These calculated values have been blurred a little, so none is exact

Q: What does approximate HSE06 give for a single In atom replacing Hf paired with La substituting for Hf at nearest-neighbour distance in monoclinic HfO2 (remark: the host may rearrange around In_Hf–La_Hf(0))?
A: The energy lowering upon pairing, In_Hf(0) + La_Hf(0) → In_Hf–La_Hf(0) is 0.86 eV.

Task: estimate the approximate HSE06 result for the nearest-neighbour pair of a single S atom replacing O and Hf at a site normally held by Si in α-quartz SiO2 (remark: Hf_Si–S_O(+3) may not be converged; S_O(+2) may not be converged; the host may rearrange around S_O(+2)).
Answer: binding energy (positive if they attract) (Hf_Si(0) + S_O(+2) + h⁺ → Hf_Si–S_O(+3)) 2.49 eV